Estimates, from a fitted model

For each compound: ML-estimated incompressibility [GPa]; ML-estimated α_L [10⁻⁶ K⁻¹]; ML-estimated heat of formation [eV/atom]
VCoInC 170 9.9 -0.17
Co<sub>0.32</sub>MnGa<sub>2.68</sub> 100 16.4 -0.22
HfCo<sub>3</sub> 180 10.9 -0.31
Ti<sub>2</sub>Pr<sub>2</sub>S<sub>7</sub> 76 15.2 -1.9
CeCu4Sb12 68 13.7 -0.21
PrFeAsO<sub>0.99</sub>F<sub>0.01</sub> 90 13.3 -1.9
NdIrO<sub>3</sub> 200 7.5 -2.3
ZnBiO2Br 48 14.1 -1.4
Ga<sub>2</sub>N<sub>3</sub>Zr<sub>5</sub> 180 8.5 -1.4
Fd-3m ErV<sub>2</sub>Ga<sub>20</sub> 80 17.2 -0.19
Im-3m Mo3Sb5.4Te1.6 110 10.7 -0.16
VAl<sub>2</sub> 120 11.8 -0.24
AlGe<sub>2</sub>HW<sub>3</sub>O<sub>12</sub> 130 5.9 -2.1
ZnP<sub>3</sub> 67 7.7 -0.26
P2<sub>1</sub>/c K<sub>2</sub>VSe<sub>5</sub>O 17 28.7 -1.0
I4/mcm V<sub>0.776</sub>Sn<sub>0.194</sub>Sb<sub>2</sub> 80 14.6 -0.14
Cs<sub>2</sub>LaBiCl<sub>8</sub> 18 28.2 -2.0
RbCsF4 18 35.4 -2.0
Al<sub>13</sub>Ru<sub>4</sub> 130 11.1 -0.52
Pd<sub>0.47</sub>Mn<sub>0.53</sub> 130 12.6 -0.38
BBr<sub>4</sub> 7.4 37.2 -0.53
Ta0.15W0.85B 350 5.9 -0.45
ScBe<sub>2</sub>F<sub>7</sub> 41 1.5 -3.8
SrSc<sub>2</sub>Si<sub>6</sub>Sn<sub>2</sub>Te<sub>12</sub> 30 15.1 -0.57